{"formula": "Pd₈PtSb₂", "sg": "C2/m", "case": "neutral Sb vacancy (VSb), antimony-rich environment", "xc": "ML-r2SCAN meta-GGA", "defect formation enthalpy ΔH_f [eV]": 2.84}
{"formula": "BaTi2IrRu5O14", "sg": "Fmmm", "case": "neutral O vacancy, O-rich", "xc": "ML-r2SCAN meta-GGA", "defect formation enthalpy ΔH_f [eV]": 3.74}